Estimates, from a fitted model

Columns: ML-estimated thermal conductivity [W m⁻¹ K⁻¹]; ML-estimated highest optical phonon frequency [cm-1]; ML-estimated energy of formation [eV/atom]
GdPb = 17.4 121 -0.70
K3AgS2 = 1.46 283 -1.10
Mn2O = 9.9 476 -1.16
Ba4GdB3O10 = 1.52 1250 -3.20
NaEu(PO4)F = 3.32 1001 -3.15
Pr3Fe4.8Mn0.2O12 = 4.02 723 -2.55
BaBi2S4 = 0.68 302 -0.92
Sn2HN3 = 20.9 1776 -0.02